Estimated by a model fitted to DFT

Within ML-predicted r2SCAN+rVV10, AlB2(10-11)/LaMg3(110) is found to have a W_sep of 2.27 J/m².
Within ML-predicted r2SCAN+rVV10, Pnnm CaCl2(010) on Fm-3m Cs2TeCl6(110) is found to have a W_sep of 0.21 J/m².
Within ML-predicted r2SCAN+rVV10, BiTi8O7(010)/Ni3Se2(10-11) is found to have a W_sep of 1.05 J/m².
CoSn(0001)/AuZn(100) was studied in ML-predicted r2SCAN+rVV10, where its W_sep equals 3.02 J/m².
Sr2TiO4(001)/Sr2Nb2O7(010) was studied in ML-predicted r2SCAN+rVV10, where its W_sep equals 1.1 J/m².
orthorhombic SrZrO3(010)/PbBrF(001) was studied in ML-predicted r2SCAN+rVV10, where its W_sep equals 0.53 J/m².
Nb(100)/MgTe2(100) was studied in ML-predicted r2SCAN+rVV10 (remark: this method failed a lab check: work of separation), where its W_sep equals 2.74 J/m².
TiAl3(112)/SnWO4(010) was studied in ML-predicted r2SCAN+rVV10 (remark: this method failed a lab check: work of separation), where its W_sep equals 0.91 J/m².
AlB2(10-11)/PdAs2(110) was studied in ML-predicted r2SCAN+rVV10, where its W_sep equals 1.88 J/m².
Within ML-predicted r2SCAN+rVV10, YRh2(110)/Cu2SiS3(010) (remark: this method failed a lab check: work of separation) is found to have a W_sep of 2.18 J/m².
MoC(10-10)/TaB(111) was studied in ML-predicted r2SCAN+rVV10, where its W_sep equals 5.01 J/m².
Sc(0001)/brookite-structured TiO2(110) was studied in ML-predicted r2SCAN+rVV10 (remark: this method failed a lab check: a work of adhesion's change between two substrates), where its W_sep equals 3.55 J/m².
Pm-3m LaPd3(100) on P-6m2 WC(11-20) was studied in ML-predicted r2SCAN+rVV10, where its W_sep equals 3.61 J/m².
Within ML-predicted r2SCAN+rVV10, VTc(110)/CaSe(100) (remark: this method failed a lab check: work of separation) is found to have a W_sep of 1.31 J/m².
Mo5Si3(100)/ScSi(001) was studied in ML-predicted r2SCAN+rVV10, where its W_sep equals 3.13 J/m².
TmTl(110)/Cu2O(110) was studied in ML-predicted r2SCAN+rVV10 (remark: this method failed a lab check: work of separation), where its W_sep equals 3.19 J/m².
Within ML-predicted r2SCAN+rVV10, cubic TaN(100)/hexagonal MoTe2(0001) (remark: this method failed a lab check: work of separation) is found to have a W_sep of 0.94 J/m².
Within ML-predicted r2SCAN+rVV10, Cu(111)/InSb(111)A (remark: this method failed a lab check: work of separation) is found to have a W_sep of 1.62 J/m².
Within ML-predicted r2SCAN+rVV10, FeRh(100)/Ti2AlN(0001) is found to have a W_sep of 4.35 J/m².
tetragonal MoO2(001)/KI(110) was studied in ML-predicted r2SCAN+rVV10 (remark: this method failed a lab check: work of separation), where its W_sep equals 0.53 J/m².
Ni(001)/Si2N2O(110) was studied in ML-predicted r2SCAN+rVV10 (remark: this method failed its lab check), where its W_sep equals 2.32 J/m².
TiN(001)/TaSi2(11−21) was studied in ML-predicted r2SCAN+rVV10 (remark: this method has passed no lab check, and failed one on pairs that react), where its W_sep equals 2.38 J/m².
Within ML-predicted r2SCAN+rVV10, Pt3Sn(111)/Pd2Si(11−21) (remark: this method has passed no lab check, and failed one on pairs that react) is found to have a W_sep of 3.02 J/m².
NbGe2(10-10)/Pt(111) was studied in ML-predicted r2SCAN+rVV10, where its W_sep equals 3.96 J/m².
NbRu(101)/cubic GaN(110) was studied in ML-predicted r2SCAN+rVV10 (remark: this method failed a lab check: work of separation), where its W_sep equals 4.38 J/m².
Within ML-predicted r2SCAN+rVV10, NiAl(110)/YVO4(110) (remark: this method failed a lab check: a work of adhesion's change between two substrates) is found to have a W_sep of 0.8 J/m².
Fd-3m ZnAl2O4(110) on F-43m TiPtGe(110) was studied in ML-predicted r2SCAN+rVV10, where its W_sep equals 2.25 J/m².
SrTl(100)/AgScO2(01-12) was studied in ML-predicted r2SCAN+rVV10 (remark: this method failed a lab check: work of separation), where its W_sep equals 1.48 J/m².
Within ML-predicted r2SCAN+rVV10, Fd-3m Si(110) on Fd-3m Ge(100) is found to have a W_sep of 1.97 J/m².
Pb2OClF(010)/SrHfO3(101) was studied in ML-predicted r2SCAN+rVV10, where its W_sep equals 0.54 J/m².
Within ML-predicted r2SCAN+rVV10, Fm-3m NiSi2(110) on Fd-3m ZrMo2(110) is found to have a W_sep of 4.14 J/m².
Within ML-predicted r2SCAN+rVV10, Sn(110)/Nb3Au(110) is found to have a W_sep of 3.11 J/m².